formula  functional  remark  hole barrier from the first layer into the second [eV]
In0.4375Ga0.5625Sb/InAs on AlAs(110)  ML-HSE06+SOC  this method failed a lab check  0.93
Al0.125Ga0.875As/Zn0.125Mg0.875S on InP(110)  ML-HSE06+SOC  this method failed a lab check  2.24
Al$_{x}$Ga$_{1-x}$As (x = 0.25)/Hg$_{x}$Cd$_{1-x}$S (x = 0.25) interface, pseudomorphic on Ge$_{0.875}$Sn$_{0.125}$(110)  ML-HSE06+SOC  this method failed a lab check  1.05
indium phosphide/In$_{0.3125}$Al$_{0.3125}$Ga$_{0.375}$N interface, pseudomorphic on In$_{0.0625}$Ga$_{0.9375}$N(0001)  ML-HSE06+SOC  this method failed a lab check  0.52